Estimates for ideal, clean interfaces

Q: What does ML-estimated r2SCAN+rVV10 give for P42/mnm ZnF2(100) on Fm-3m PbS(100)?
A: The interfacial work of separation is 0.4 J/m².

Q: What does ML-estimated r2SCAN+rVV10 give for Fm-3m SnTe(111) on F-43m GaAs(111)B?
A: The interfacial work of separation is 0.9 J/m².

Q: What does ML-estimated r2SCAN+rVV10 give for hexagonal Be(0001)/cubic Fe$_{3}$O$_{4}$(110)?
A: The interfacial work of separation is 2 J/m².

Q: What does ML-estimated r2SCAN+rVV10 give for Cu(001) on top of Co-ended CoSi(111) (FeSi structure) (remark: this method has passed no lab check, and failed one on pairs that react)?
A: The interfacial work of separation is 3 J/m².